Predictions of a model fitted to DFT (not first-principles results)

We ran ML-r²SCAN+U on RuVO<sub>4</sub> in I4<sub>1</sub>md, tetragonal and found that its vibrational Helmholtz free energy at 298 K is 55 meV atom⁻¹. We ran ML-r²SCAN+rVV10 on SrBr<sub>2</sub> (strontium dibromide) in Pnnm, orthorhombic and found that its vibrational Helmholtz free energy at 298 K is -70 meV atom⁻¹. When CrPSe2Te2 in C2/m is calculated with ML-r²SCAN+rVV10, the vibrational Helmholtz free energy at 298 K is -28 meV atom⁻¹. We ran ML-r²SCAN+rVV10 on SnSc<sub>2</sub>Se<sub>3</sub>S in C2, monoclinic and found that its vibrational Helmholtz free energy at 298 K is -31 meV atom⁻¹.